Estimates, from a fitted model

Columns: ML-estimated formation enthalpy [eV/atom]; ML-estimated melting point [kelvin]; ML-estimated Debye temperature θ_D [K]
In3Fe2: 0.03 1000 260
CdSnAg2Se4: -0.38 1100 170
GdO4: -2.01 1300 340
BaCa7Si2C2O8: -2.62 1900 480
Ta3PO9: -2.90 1800 400
Ba3CeCrS6: -2.10 1800 250
GeTeO4: -1.50 1100 300
CaAl: -0.30 1200 370
P21/c Ta2S7: -0.83 1200 230
Cs6Cr3Te12H4S2: -0.61 730 120
Hg3Te4: -0.13 770 130
TaBa2: 0.20 1200 110
Pmma Mo1.74Pt0.26: -0.05 2300 400
Ho2Co2Si13O31: -3.07 1500 550
Tb0.06Gd0.94B0.44Pd3: -0.80 1600 250
Sr2YPd3O7: -2.11 1700 400